Surrogate-model predictions

ZrO2 [P42/nmc], diffusing Co interstitials [+1], tetragonal by estimated r2SCAN -> kinetic barrier to long-range diffusion 2.04 eV